Approximate values: calculated results with some random noise added.

Approximate HSE06 hybrid DFT predicts the binding energy (positive if they attract) (Fermi level at the conduction band's bottom) for Ge on Al's site next to Y on Al's site in alpha-Al2O3 (R-3c) (remark: Ge_Al–Y_Al(-3) may not be converged; some electrons of Ge_Al–Y_Al(-3) may be the host's own; some electrons of Ge_Al(-3) may be the host's own) to be 1.26 eV.
With approximate HSE06 hybrid DFT, the metastable transition level above valence band (+4/+3) for Cl on C's site next to interstitial H in 4H-SiC (P63mc) (remark: Cl_C–H_i(+4) may not be converged) is 1.78 eV.
At the approximate r2SCAN meta-GGA level, the migration barrier (within the (0 0 1) plane) for Ta migration by the interstitial mechanism in ZnO (P63mc, wurtzite, charge +5) (remark: In r2SCAN a form with the displaced host atom further from the guest, or the host further rearranged, lies up to 0.8 eV below the lowest compact form) is about 1.6 eV.
For the Pt(111)/Ta3N5(110) (pseudobrookite structure) interface (remark: this method failed its lab check), the work of separation at the approximate r2SCAN+rVV10 level of theory is about 1.9 J/m².
[approximate HSE06 hybrid DFT] The transition level above valence band (0/-1) for a C atom occupying an O lattice site paired with a C atom occupying an O lattice site in o-HfO2 (Pca21, No. 29) (remark: a level of C_O–C_O may be missing) is 3.76 eV.
The value we adopt for the approximate PBE0 transition level above valence band (-1/-2) of a vacancy of In next to interstitial H in InGaZnO4 (P2/m, an ordered alloy) is about 1.6 eV.
Modelling the Zr–vacancy pair moving on the Ru sublattice in Ru with approximate r2SCAN meta-GGA, one finds that the vacancy formation energy is 2.61 eV.
Using approximate r2SCAN+rVV10 with HSE06 band edges, we find that the hole barrier from the lower sheet into the upper for InSe on Mo0.25W0.75Te2 (remark: this method failed a lab check: barrier for holes) is about 1.74 eV.
Method: approximate r2SCAN+rVV10; property: work of separation; structure: the cubic FeNi3(100)/cubic TlCl(100) interface (remark: this method failed a lab check: work of separation); value: about 0.7 J/m².
According to approximate HSE06 with spin–orbit coupling, the shift of the electron barrier for the As-on-Si defect in atomic layer 3 (site 1, next to 4 Si atoms) of the Si/amorphous Mo0.33Si0.67 junction, sample 1 equals about -0.44 eV.
Here the transition level above valence band (+1/0) for a Sc atom occupying a Hf lattice site in HfZrO4 (Pc, No. 7, alloy with ordered site occupancy) (remark: the host may rearrange around Sc_Hf(+1)) is given by approximate PBE0 as 1.03 eV.
As for VSi2 on Si(111) (remark: this method failed its lab check), the hole barrier with approximate r2SCAN with HSE06 band edges comes out at 0.26 eV.
In approximate r2SCAN+rVV10 with HSE06 band edges, the hole barrier from the lower sheet into the upper associated with WTeSe on ZrSe2 (remark: this method failed a lab check: barrier for holes) is about -0.5 eV.
Modelling O_i at the Ge/Si0.25Ge0.75(001) heterointerface (1.59×10¹⁴ cm⁻²) (remark: the alloy is an ordered stand-in) with approximate HSE06 hybrid DFT, one finds that the segregation energy (from the interior of Ge) is about -1.84 eV.
